# Learned estimates of DFT results for materials that may not exist (not first-principles results)

formula; space group; system; functional; remark; (0/-) level's depth below the conduction band minimum [eV]
Cu2CdGeTe2Se2; Fmm2; Al on Ge's site; ML-r²SCAN+rVV10 with HSE06 band edges; further charges may be stable; 0.6